Learned estimates of DFT results for known or invented materials (not calculations)

| compound | symmetry | method | result |
|---|---|---|---|
| RhIr₃Cu₃InZn₄ | P1 | ML-DFT (r2SCAN) | resistivity times mean free path 14.6 ×10⁻¹⁶ Ω m² |
| SnBi₂O₅ | Cmc2₁ | ML-DFT (r2SCAN) | electron polaron mass 0.73 m_e |